Surrogate-model predictions

| crystal | theory | remark | result |
|---|---|---|---|
| cubic LiBr(100) covered by orthorhombic VB(010) | ML-predicted r2SCAN+rVV10 | this method failed a lab check: work of separation | work of separation per unit area 0.77 J/m2 |
| body-centered cubic Li(100) covered by B2 TbZn(100) | ML-predicted r2SCAN+rVV10 | - | work of separation per unit area 1.73 J/m2 |
| Na(110) on a Ta-terminated TaN(10−11) (tungsten carbide structure) substrate | ML-predicted r2SCAN+rVV10 | this method has passed no lab check, and failed one on pairs that react | interface separation energy 1.34 J/m2 |
| Im-3m Nb(110) on Pm-3m HoMg(110) | ML-predicted r2SCAN+rVV10 | - | work of separation per unit area 2.88 J/m2 |
| tetragonal Fe2B(211) covered by body-centered cubic Mo(100) | ML-predicted r2SCAN+rVV10 | - | work of separation per unit area 4.75 J/m2 |
| bct In(110) covered by tetragonal Mo5Si3(110) | ML-predicted r2SCAN+rVV10 | - | work of separation per unit area 2.39 J/m2 |
| trigonal Li2CeP2(0001) covered by MgCu2-type ScNi2(111) | ML-predicted r2SCAN+rVV10 | this method failed a lab check: work of separation | work of separation per unit area 1.93 J/m2 |
| t-ZrO2(001) covered by InSe(0001) [P-6m2] | ML-predicted r2SCAN+rVV10 | - | work of separation per unit area 0.32 J/m2 |